# ML estimates (not first-principles results)

Calculations on F₆IrNiRb in P312 with ML-r2SCAN+U+rVV10 shifted to the HSE06 gap yield an onset of direct absorption at 1 per μm of 4.35 eV.
With ML-r2SCAN shifted to the HSE06 gap, we obtain for BaCa₂F₈Sr in P1̄ an onset of direct absorption at 1 per μm of 9.03 eV.
Calculations on Cu₂KS₄V in Ama2 with ML-r2SCAN shifted to the HSE06 gap yield an onset of direct absorption at 1 per μm of 2.26 eV.
With ML-r2SCAN+rVV10 shifted to the HSE06 gap, we obtain for AgBiSnS4 in Imma an onset of direct absorption at 1 per μm of 1.56 eV.
With ML-r2SCAN+rVV10 shifted to the HSE06 gap, we obtain for Al₂O₁₂Ti₄ in P1̄ an onset of direct absorption at 1 per μm of 3.95 eV.
Calculations on Br₆ZnZr in C2/m with ML-r2SCAN+rVV10 shifted to the HSE06 gap yield an onset of direct absorption at 1 per μm of 3.45 eV.
Calculations on Ba₂BrP₇ in P2₁3 with ML-r2SCAN shifted to the HSE06 gap yield an onset of direct absorption at 1 per μm of 2.85 eV.
Calculations on BaO₁₃Sn₂Ta₂Y₂ in P2/c with ML-r2SCAN shifted to the HSE06 gap yield an onset of direct absorption at 1 per μm of 5.59 eV.
Calculations on B₂CoO₁₆S₄ in Cc with ML-r2SCAN+U shifted to the HSE06 gap yield an onset of direct absorption at 1 per μm of 5.92 eV.
Calculations on N14H15ClO2 in P21 with ML-r2SCAN+rVV10 shifted to the HSE06 gap yield an onset of direct absorption at 1 per μm of 5.76 eV.
With ML-r2SCAN+rVV10 shifted to the HSE06 gap, we obtain for Cs2Li2TeSe in P4mm an onset of direct absorption at 1 per μm of 3.22 eV.
Calculations on rubidium hexabromotellurate in I4/m with ML-r2SCAN+rVV10 shifted to the HSE06 gap yield an onset of direct absorption at 1 per μm of 2.96 eV.
With ML-r2SCAN+rVV10 shifted to the HSE06 gap, we obtain for CsRb3Sb2Cl14 in Cc an onset of direct absorption at 1 per μm of 2.81 eV.
With ML-r2SCAN+U shifted to the HSE06 gap, we obtain for K2LiCrF6 in P3121 an onset of direct absorption at 1 per μm of 6.72 eV.
Calculations on CrF₄K in Cmcm with ML-r2SCAN+U shifted to the HSE06 gap yield an onset of direct absorption at 1 per μm of 5.59 eV.
With ML-r2SCAN+U shifted to the HSE06 gap, we obtain for SrCaCr(PO4)2 in P-1 an onset of direct absorption at 1 per μm of 4.44 eV.
Calculations on MoTeO5 in Pbcm with ML-r2SCAN+rVV10 shifted to the HSE06 gap yield an onset of direct absorption at 1 per μm of 3.73 eV.
Calculations on C13H13Cl4N2OSb in P-1 with ML-r2SCAN+rVV10 shifted to the HSE06 gap yield an onset of direct absorption at 1 per μm of 3.22 eV.
With ML-r2SCAN shifted to the HSE06 gap, we obtain for SrInI2F in P4/nmm an onset of direct absorption at 1 per μm of 2.91 eV.
Calculations on Mo₃O₁₂Sb₂ in P2₁/c with ML-r2SCAN shifted to the HSE06 gap yield an onset of direct absorption at 1 per μm of 3.55 eV.
With ML-r2SCAN shifted to the HSE06 gap, we obtain for Ni₂O₇SrTi₂ in Imm2 an onset of direct absorption at 1 per μm of 4.05 eV.
With ML-r2SCAN+U shifted to the HSE06 gap, we obtain for FIn₂O₄ in Cc an onset of direct absorption at 1 per μm of 2.64 eV.
With ML-r2SCAN shifted to the HSE06 gap, we obtain for BaCaGa4O8 in Imm2 an onset of direct absorption at 1 per μm of 4.93 eV.
Calculations on RbNaZrS3 in C2/c with ML-r2SCAN+rVV10 shifted to the HSE06 gap yield an onset of direct absorption at 1 per μm of 3.11 eV.